A fitted model's guesses.

Calculations on orthorhombic SnY₃ (Pnma, No. 62) with ML-r2SCAN meta-GGA yield a plasma energy ħω_p of 1.28 eV. Calculations on triclinic PdSr₃Li (P-1, No. 2) with ML-r2SCAN meta-GGA yield a plasma energy ħω_p of 2.55 eV.